Estimates, from a fitted model

Columns: ML-estimated band-gap energy [electronvolts]; ML-estimated relative permittivity; ML-estimated average atomic volume [Å³]; ML-estimated modulus of rigidity [GPa]; ML-estimated formation enthalpy [eV/atom]
NaSm(PO3)2 is 6.00, 8.9, 13.24, 33.9, -2.9
TlCuAsSe3 is 1.11, 18.8, 25.0, 12.1, -0.22
P21 Ba1.8Mn0.2V3O9 is 1.67, 11.8, 14.66, 31.0, -2.8
Cs1.25Rb0.75WS4 is 2.59, 8.0, 31.9, 6.6, -1.1
CeSiTaO6 is 3.16, 22.6, 13.05, 69, -3.4
Zn0.71Hg0.29Se is 1.38, 11.8, 24.1, 23.5, -0.66
AlGa0.4In0.6P2 is 2.38, 10.7, 21.8, 43.3, -0.57
Te0.96Se0.04 is 0.36, 42.8, 33.7, 15.5, -0.02
La0.6Ga0.4Se is 1.68, 17.8, 26.5, 26.6, -1.7
ZnZrN2 is 2.52, 35.2, 12.35, 88, -1.2
RbInTe4Zn2 is 1.70, 10.1, 33.3, 12.4, -0.67
CCl2.85Br0.15 is 4.42, 3.57, 24.3, 4.37, -0.29
BaSe0.9S0.1 is 3.31, 11.4, 35.3, 23.5, -2.3
GdMn3B4N12 is 2.56, 9.7, 11.60, 42.4, -0.56
Na0.06K0.94VSO6 is 2.43, 9.5, 14.02, 21.0, -2.0
CsAg3O2 is 1.96, 8.2, 23.2, 8.4, -0.52
AgCl0.9Br0.1 is 3.02, 10.8, 21.8, 8.0, -0.63
Ta0.4Nb1.6FeO6 is 1.71, 29.1, 11.53, 70, -2.6
BiI0.83Br0.17O is 1.70, 39.1, 23.8, 19.8, -1.0
MnFeSe3O8 is 2.37, 11.0, 13.90, 26.0, -1.2
Cs2Te3 (Pnma, #62) is 0.99, 9.7, 45.0, 7.7, -0.9
Sr3Bi4Se9 is 0.61, 82, 29.1, 22.8, -1.0
NdYO3 is 5.39, 21.9, 14.72, 72, -3.8
Pr2Si4O11 is 6.68, 9.1, 13.20, 46.9, -3.4